1. GaPSb (43.75% Sb)–Ge heterointerface on a (110) InP substrate: ML-HSE06 with spin–orbit coupling (remark: this method failed a lab check) valence-band offset (GaP0.5625Sb0.4375 minus Ge) -0.38 eV